Estimates for ideal, clean interfaces

Imm2 Cu2GeTe3(010) on Fm-3m RbF(100) was studied in ML-predicted r2SCAN+rVV10 (remark: this method failed a lab check: work of separation), where its ideal work of separation equals 0.21 J m⁻². Within ML-predicted r2SCAN+rVV10, Hf₅Al₃N(101̄0) with a Mo(100) overlayer is found to have an ideal work of separation of 4.4 J m⁻². Within ML-predicted r2SCAN+rVV10, Pnma NiGe(001) on P42/mnm MoO2(100) is found to have an ideal work of separation of 1.31 J m⁻². Within ML-predicted r2SCAN+rVV10, C2/m In2Ge2O7(010) on Fm-3m LiI(111) is found to have an ideal work of separation of 1.29 J m⁻².